Surrogate-model predictions for materials that may not exist:

CsH2SbO4 in P21
functional: ML-r2SCAN meta-GGA
electron effective mass: 0.53 electron masses

Ti2Mn4Al4GaTc2 in Fmm2
functional: ML-r2SCAN meta-GGA
shear modulus: 79 GPa

MgTa4CuO12 in Pbca
functional: ML-r2SCAN, with HSE06's ε∞
static dielectric constant: 37.1

Hf3TiMn5B9C in Cm
functional: ML-HSE06 hybrid DFT
predicted band gap: 0.00 eV